A fitted model's guesses for known or invented materials (not calculations)

[ML-r2SCAN] a-Si–B–Ca–O (29.1 at.% Si, 3.5 at.% B, 2.1 at.% Ca and 65.4 at.% O) (remark: a learned potential made the glass): ε(0) = 4.3
[ML-r2SCAN+rVV10] Fr2GeSeS (space group P21/m, no. 11): effective mass (holes) = 0.9 m₀
[ML-r2SCAN] amorphous Si66Ca34 oxide (remark: a learned potential made the glass): ε(0) = 7.0
[ML-r2SCAN] RuRh3In4 (space group Cmmm), (201) surface: work function = 4.6 eV
[ML-r2SCAN+U+rVV10] Rb2Ca5U2MnBr20 (space group P-31c, no. 163): formation energy from the elements = -2.0 eV atom⁻¹
[ML-r2SCAN+U] Bi17W3O33 (space group I422, no. 97): electron effective mass = 1.7 m₀
[ML-r2SCAN] Sc4Ce2SiO8 (space group Pbcm, no. 57), (110) facet: E_surf = 1.2 J/m²
[ML-r2SCAN] HfPdO4 (space group I41/a): ε∞ (r2SCAN) = 8
[ML-r2SCAN+rVV10] Ba3Sr3ErTe4S6 (space group P-3, no. 147): formation energy from the elements = -2.0 eV atom⁻¹
[ML-r2SCAN, quasi-harmonic to first order] NbGeAs (space group C2/m, no. 12): average linear CTE at 300 K (r2SCAN) = 9 10⁻⁶/K
[ML-r2SCAN] BaSnIr2O6 (space group C2/m, no. 12), (001) facet: ionization energy = 1.3 eV
[ML-r2SCAN+rVV10] LaSc3O6 (space group P21/m, no. 11): effective mass (holes) = 2.0 m₀
[ML-r2SCAN and PBEsol+U] MgNb6GeBi10O35 (space group C2/m, no. 12): optical dielectric constant = 7.3
[ML-r2SCAN] amorphous Fe0.82Sc0.08B0.1 (remark: a learned potential made the glass; the modulus is about 15% above a fully relaxed glass's): tensile modulus = 134 GPa
[ML-PBEsol + SOC] Y2Hf3Ga2Pd3 (space group Fm-3m, no. 225): bulk resistivity at room temperature = 142 μΩ cm
[ML-r2SCAN+rVV10] C2/m AlNbO4(20-1)/I-42d CuGaS2(110) (remark: this method failed a lab check): work of separation = 0.6 J/m²
[ML-r2SCAN with hybrid band edges] GaAs–amorphous Tm0.7La0.3O1.29N0.14 interface (remark: a learned potential made the glass; this method failed a lab check; 4f levels left out): electron injection barrier = 1.8 eV
[an ML model of the study of adsorption in HSE06 (starting from r2SCAN's structures)] Mg2NiZn (space group Imm2, no. 44), (011) facet: Ead of F using HSE06 = -2.0 eV
[ML-r2SCAN with HSE06 band edges] ScIr2 contact on β-Ga2O3(-201) (remark: this method failed a lab check): electron Schottky barrier = -0.1 eV
[ML-r2SCAN+rVV10] NaAgSb2Se2S2 (space group P-1, no. 2) (remark: without LO-TO splitting): highest optical phonon frequency at Γ = 297 1/cm
[ML-HSE06] Zn2LaO2N (space group Cmc21), Zn vacancy (remark: further charges may be stable): charge-state transition level (0/-1) referenced to the VBM = 1.3 eV
[ML-r2SCAN] ScMn3C2 (space group Amm2, no. 38), (113) facet: E_surf = 1.9 J/m²
[ML-r2SCAN+rVV10 with HSE06 band edges] C2/c Y2SiO5(10-1)/Pnma BaBr2(001) junction, lattice match 2: valence band discontinuity ΔEv (positive if higher in Y2SiO5) = -0.8 eV
[ML-r2SCAN] BiCu3(OH)6Br3 (space group P-3m1, no. 164): effective mass (holes) = 2.7 m₀
[ML-HSE06] BPSe4 (space group I222, no. 23), B vacancy (V_B) (remark: further charges may be stable): charge-state transition level (+1/0) referenced to the VBM = 0.5 eV
[ML-r2SCAN+rVV10] BaBi2Te4 (space group P4/nbm, no. 125) (remark: without LO-TO splitting): highest optical phonon frequency at Γ = 146 1/cm
[ML-r2SCAN] Cu6Au (space group R-3m, no. 166), (0001) facet: E_surf = 1.4 J/m²
[ML-r2SCAN] Tl2MoSe4 (space group P-6), (10-10) surface: ionization energy = 5.1 eV
[ML-r2SCAN] Y2Mg3Ga2 (space group C2/m, no. 12), (131) facet: E_surf = 1.0 J/m²
[ML-r2SCAN] Cu(P) alloy at 650 K: Gibbs free energy of grain boundary segregation = -0.9 eV
[ML-r2SCAN, quasi-harmonic to first order] ScTi4Fe5 (space group P4/mmm, no. 123): average linear CTE at 300 K (r2SCAN) = 8 10⁻⁶/K
[ML-r2SCAN+rVV10] Cs3Pb2I4Cl3 (space group Imm2): predicted E_gap = 2.3 eV